Task: estimate the ML-r²SCAN result for PdGe11O24(001) surface (C2/c, no. 15) (from the bulk band edges).
Answer: E_vac − E_VBM 7.75 eV

Task: estimate the ML-HSE06 result for Cu2CdGeTe4(102) surface (I-42m, no. 121) (from the bulk band edges).
Answer: E_vac − E_VBM 5.33 eV

Q: What does ML-r²SCAN give for PtTi2O6(010) surface (Pnnm, no. 58) (from the bulk band edges)?
A: The E_vac − E_VBM is 7.10 eV.

Q: What does ML-HSE06 give for the (-111) surface of C13H15Cl2NO2 (P-1) (from the bulk band edges)?
A: The E_vac − E_VBM is 6.09 eV.

Q: What does ML-HSE06 give for RbGaZrBr6(10-12) surface (P-31c, no. 163) (from the bulk band edges)?
A: The E_vac − E_VBM is 6.53 eV.

Task: estimate the ML-r²SCAN result for CsGdCr2O8(01-14) surface (P-3m1, no. 164) (from the bulk band edges).
Answer: E_vac − E_VBM 7.77 eV

Task: estimate the ML-r²SCAN result for CdSb2O6(0001) surface (P-31m, no. 162) (from the bulk band edges).
Answer: E_vac − E_VBM 7.49 eV

Q: What does ML-r²SCAN+rVV10 give for AuInGeSe3(001) surface (Cmcm, no. 63) (from the bulk band edges)?
A: The E_vac − E_VBM is 5.31 eV.

Q: What does ML-r²SCAN give for Tl6Ti2O7(101) surface (C2/m, no. 12) (from the bulk band edges)?
A: The E_vac − E_VBM is 4.95 eV.

Task: estimate the ML-HSE06 result for Mn(SeO3)2(010) surface (P2_1/c, no. 14) (from the bulk band edges).
Answer: E_vac − E_VBM 10.13 eV

Task: estimate the ML-HSE06 result for KTlYInSe4(21-1) surface (P2/m, no. 10) (from the bulk band edges).
Answer: E_vac − E_VBM 4.60 eV

Task: estimate the ML-HSE06 result for the (31-1) surface of LiPO3 (C2/c) (from the bulk band edges).
Answer: E_vac − E_VBM 9.54 eV

Task: estimate the ML-HSE06 result for Sr3Cu2Sc2O5S2(101) surface (I4/mmm, no. 139) (from the bulk band edges).
Answer: E_vac − E_VBM 4.05 eV

Q: What does ML-HSE06 give for CsRbSiOSeS(010) surface (C2/m, no. 12) (from the bulk band edges)?
A: The E_vac − E_VBM is 4.74 eV.

Task: estimate the ML-HSE06 result for the (10-11) surface of CuAl3O6 (P-3m1) (from the bulk band edges).
Answer: E_vac − E_VBM 8.63 eV

Task: estimate the ML-r²SCAN result for Fe2O3(010) surface (Pccn, no. 56) (from the bulk band edges).
Answer: E_vac − E_VBM 6.65 eV